Approximate values from a learned model for known or invented materials (not first-principles results)

[ML-DFT-r2SCAN] calcium in rhodium at 700 K: free energy of grain boundary segregation = -1.20 eV
[ML-DFT-r2SCAN] potassium in silver at 650 K: free energy of grain boundary segregation = -0.81 eV
[ML-DFT-r2SCAN] niobium in cobalt at 550 K: free energy of grain boundary segregation = -0.55 eV
[ML-DFT-r2SCAN] tantalum in titanium at 750 K: free energy of grain boundary segregation = -0.21 eV
[ML-DFT-r2SCAN] manganese in cobalt at 900 K: free energy of grain boundary segregation = -0.25 eV
[ML-DFT-r2SCAN] cadmium in iridium at 900 K: free energy of grain boundary segregation = -0.78 eV
[ML-DFT-r2SCAN] scandium in nickel at 550 K: free energy of grain boundary segregation = -0.95 eV
[ML-DFT-r2SCAN] sulfur in aluminum at 850 K: free energy of grain boundary segregation = -1.02 eV
[ML-DFT-r2SCAN] potassium in gold at 750 K: free energy of grain boundary segregation = -0.93 eV
[ML-DFT-r2SCAN] chromium in silver at 850 K: free energy of grain boundary segregation = -0.03 eV
[ML-DFT-r2SCAN] Tl in Co at 450 K: free energy of grain boundary segregation = -0.94 eV
[ML-DFT-r2SCAN] indium in silver at 450 K: free energy of grain boundary segregation = -0.14 eV
[ML-DFT-r2SCAN] V solute in hcp Co at 450 K: free energy of grain boundary segregation = -0.17 eV
[ML-DFT-r2SCAN] potassium in cobalt at 800 K: free energy of grain boundary segregation = -1.85 eV
[ML-DFT-r2SCAN] lanthanum in molybdenum at 700 K: free energy of grain boundary segregation = -2.15 eV
[ML-DFT-r2SCAN] gold in copper at 700 K: free energy of grain boundary segregation = -0.32 eV
[ML-DFT-r2SCAN] vanadium in platinum at 800 K: free energy of grain boundary segregation = 0.01 eV
[ML-DFT-r2SCAN] nitrogen in copper at 450 K: free energy of grain boundary segregation = -0.66 eV
[ML-DFT-r2SCAN] Hg solute in hcp Co at 450 K: free energy of grain boundary segregation = -0.65 eV
[ML-DFT-r2SCAN] zirconium in platinum at 600 K: free energy of grain boundary segregation = -0.18 eV
[ML-DFT-r2SCAN] Ti in Ni at 800 K: free energy of grain boundary segregation = -0.38 eV
[ML-DFT-r2SCAN] arsenic in tantalum at 600 K: free energy of grain boundary segregation = -1.44 eV
[ML-DFT-r2SCAN] iodine in aluminum at 400 K: free energy of grain boundary segregation = -1.81 eV
[ML-DFT-r2SCAN] O in Ni at 850 K: free energy of grain boundary segregation = -1.27 eV
[ML-DFT-r2SCAN] rhenium in copper at 500 K: free energy of grain boundary segregation = -0.26 eV
[ML-DFT-r2SCAN] barium in aluminum at 850 K: free energy of grain boundary segregation = -2.20 eV
[ML-DFT-r2SCAN] Cu in Au at 450 K: free energy of grain boundary segregation = -0.14 eV
[ML-DFT-r2SCAN] calcium in titanium at 800 K: free energy of grain boundary segregation = -0.31 eV
[ML-DFT-r2SCAN] iron in cobalt at 500 K: free energy of grain boundary segregation = -0.15 eV
[ML-DFT-r2SCAN] Ti solute in hcp Co at 400 K: free energy of grain boundary segregation = -0.34 eV
[ML-DFT-r2SCAN] Mg in Ti at 400 K: free energy of grain boundary segregation = -0.17 eV